Learned estimates of DFT results for materials that may not exist (not simulated directly)

ML-r²SCAN predicts that Dy2ScAg (P4mm) has a cohesive energy of 3.93 eV/atom.

ML-r²SCAN predicts that RbSbGeO4 (P21/m) has a cohesive energy of 4.37 eV/atom.